Machine-learning estimates:

ML-r2SCAN, quasi-harmonic to first order run on LaSbSiO6 [P-6c2] finished: r²SCAN orientation-averaged coefficient of linear thermal expansion at 300 K = 3.9 ppm/K
ML-r2SCAN run on In2Ga3HgGeO10 [P63/mmc, hexagonal] finished: αV/3 at 300 K = 6.3 ppm/K
ML-r2SCAN, quasi-harmonic to first order run on YFe2Co2B [I4/mmm] finished: r²SCAN orientation-averaged coefficient of linear thermal expansion at 300 K = 9.7 ppm/K
ML-r2SCAN, quasi-harmonic to first order run on GdB3Al9 [R32, rhombohedral] finished: r²SCAN orientation-averaged coefficient of linear thermal expansion at 300 K = 10.0 ppm/K
ML-r2SCAN run on AlGa3P4 [P-43m, cubic] finished: αV/3 at 300 K = 4.7 ppm/K
ML-r2SCAN run on SrSi2Tc2Pt9 [C2/c, monoclinic] finished: αV/3 at 300 K = 8.4 ppm/K
ML-r2SCAN run on Bi2O2(SeO3) [Aem2, orthorhombic] finished: αV/3 at 300 K = 12.7 ppm/K
ML-r2SCAN run on La3Al3Ga10P12N4 [P21/m] finished: αV/3 at 300 K = 6.7 ppm/K
ML-r2SCAN, quasi-harmonic to first order run on ReGe [P213, cubic] finished: r²SCAN orientation-averaged coefficient of linear thermal expansion at 300 K = 7.4 ppm/K
ML-r2SCAN run on MgAl10S16 [Cmce] finished: αV/3 at 300 K = 7.8 ppm/K
ML-r2SCAN run on Na2CuHg2P3AuO11 [P-1, triclinic] finished: αV/3 at 300 K = 15.1 ppm/K
ML-r2SCAN, quasi-harmonic to first order run on MgAu3Zn4 [Immm, orthorhombic] finished: r²SCAN orientation-averaged coefficient of linear thermal expansion at 300 K = 19.9 ppm/K
ML-r2SCAN run on Ba6TeO8 [Fm-3m] finished: αV/3 at 300 K = 13.1 ppm/K
ML-r2SCAN, quasi-harmonic to first order run on ScGd6S8 [P4/mbm, tetragonal] finished: r²SCAN orientation-averaged coefficient of linear thermal expansion at 300 K = 10.6 ppm/K
ML-r2SCAN, quasi-harmonic to first order run on Cd2TiO4 [Pnma, orthorhombic] finished: r²SCAN orientation-averaged coefficient of linear thermal expansion at 300 K = 6.7 ppm/K
ML-r2SCAN, quasi-harmonic to first order run on Y2Ho4Te2MoC4 [Cm, monoclinic] finished: r²SCAN orientation-averaged coefficient of linear thermal expansion at 300 K = 8.1 ppm/K